crystal; symmetry; system; functional; ionization potential [eV]
(100) ordered Mg₀.₅Hg₀.₅F₂ surface; C2/c; from the bulk band edges; ML-r²SCAN+rVV10; 8.48
(001) Nb₄Cu₅Ni₅O₂₀ surface; P1̄; from the bulk band edges; ML-DFT-HSE06; 6.87